Surrogate-model predictions for real and hypothetical materials (not calculations)

With ML-r2SCAN, we obtain for Y4Si9Ge3N20 [Cm] a formation energy per atom of -1.22 eV per atom.